compound & theory & remark & elastic modulus [GPa] \\
\hline
a-Bi-C-B (29 at.% C and 8 at.% B, balance Bi, ρ = 2.183 g/cm³) & ML-r2SCAN+rVV10 & a learned potential made the glass & 48.1 \\
non-crystalline tantalum silicon oxide (Ta$_{0.86}$Si$_{0.14}$O$_{2.43}$) & ML-r2SCAN+rVV10 & a learned potential made the glass & 87 \\
non-crystalline Se-Hf-Sb (12 at.% Hf and 7 at.% Sb, balance Se) & ML-r2SCAN+rVV10 & a learned potential made the glass & 18.9 \\
non-crystalline IGTO (Sn:Ga:In = 65:20:15) & ML-r2SCAN+rVV10 & a learned potential made the glass & 127 \\
non-crystalline Te-Ge-S (29 at.% Ge and 14 at.% S, balance Te) & ML-r2SCAN+rVV10 & a learned potential made the glass & 20.6 \\
non-crystalline Se-Nb-Sb-In (28 at.% Nb, 15 at.% Sb and 12 at.% In, balance Se) & ML-r2SCAN+rVV10 & a learned potential made the glass & 43.7 \\
non-crystalline Si$_{0.234}$C$_{0.766}$:H (36 at.% H, ρ = 1.787 g/cm³) & ML-r2SCAN+rVV10 & a learned potential made the glass & 85 \\
amorphous Al43Si37Cu14B6 oxynitride with 20% N & ML-r2SCAN+rVV10 & a learned potential made the glass & 122 \\
amorphous In57Sb33Zn10 oxide & ML-r2SCAN+rVV10 & a learned potential made the glass & 105 \\
a-Fe-B-Co-Ta (13 at.% B, 12 at.% Co and 6 at.% Ta, balance Fe) & ML-r2SCAN meta-GGA & a learned potential made the glass; the modulus is about 15% above a fully relaxed glass's & 164 \\
non-crystalline potassium silicon hafnium oxide (K$_{0.64}$Si$_{0.3}$Hf$_{0.06}$O$_{1.04}$) & ML-r2SCAN+rVV10 & a learned potential made the glass & 35.8 \\
non-crystalline Sn-Zr-O (cation ratio Sn:Zr = 74:26) & ML-r2SCAN+rVV10 & a learned potential made the glass & 130 \\
non-crystalline Se-As-Si (33 at.% As and 15 at.% Si, balance Se) & ML-r2SCAN+rVV10 & a learned potential made the glass & 14.6 \\
non-crystalline Te-Ag-La (9 at.% Ag and 6 at.% La, balance Te) & ML-r2SCAN+rVV10 & a learned potential made the glass & 24.8 \\
Hf17.6Zr9.3La6.6Y1O65.4 glass & ML-r2SCAN+rVV10 & a learned potential made the glass & 127 \\
amorphous Sn52Al30W18 oxide & ML-r2SCAN+rVV10 & a learned potential made the glass & 115 \\
non-crystalline aluminum titanium hafnium oxide (Al$_{0.75}$Ti$_{0.14}$Hf$_{0.11}$O$_{1.625}$) & ML-r2SCAN+rVV10 & a learned potential made the glass & 157 \\
non-crystalline silicon zirconium boron oxide (Si$_{0.68}$Zr$_{0.2}$B$_{0.12}$O$_{1.94}$) & ML-r2SCAN+rVV10 & a learned potential made the glass & 61 \\
non-crystalline HfYON (31.6 at.% Hf, 6 at.% Y, 42.4 at.% O and 19.9 at.% N) & ML-r2SCAN+rVV10 & a learned potential made the glass & 152 \\
non-crystalline indium silicon gallium oxide (In$_{0.76}$Si$_{0.16}$Ga$_{0.08}$O$_{1.58}$) & ML-r2SCAN+rVV10 & a learned potential made the glass & 101 \\
non-crystalline gallium niobium bismuth oxide (Ga$_{0.59}$Nb$_{0.21}$Bi$_{0.2}$O$_{1.71}$) & ML-r2SCAN+rVV10 & a learned potential made the glass & 77 \\
non-crystalline S-Ge-Se (36 at.% Ge and 20 at.% Se, balance S) & ML-r2SCAN+rVV10 & a learned potential made the glass & 19.0 \\
amorphous Hf77Sc14Al9 oxynitride with 50% N & ML-r2SCAN+rVV10 & a learned potential made the glass & 163 \\
non-crystalline Al-La-O (cation ratio Al:La = 73:27) & ML-r2SCAN+rVV10 & a learned potential made the glass & 112 \\